Learned estimates of DFT results for real and hypothetical materials (not first-principles results):

Pm₃Be₂CoHg₃Pd₁₂ (space group P1) was studied in ML-DFT (r2SCAN), where its elastic constant (C13) equals 96 GPa.
Ag3Ni2F7 (space group I4/mmm) was studied in ML-DFT (r2SCAN), where its elastic constant (C13) equals 75 GPa.